Surrogate-model predictions

1. Fm-3m HfN(100) on Pnma IrSi(101): surrogate r2SCAN+rVV10 work of separation per unit area 2.7 J/m2
2. HoHg(100) covered by TiSe(10-10): surrogate r2SCAN+rVV10 work of separation per unit area 2.01 J/m2